Surrogate-model predictions

formula & method & ideal work of separation (W_sep) [J/m^2] \\
\hline
Fm-3m CdO(100) on Pnma SrCO3(101) & ML-r2SCAN+rVV10 & 0.6 \\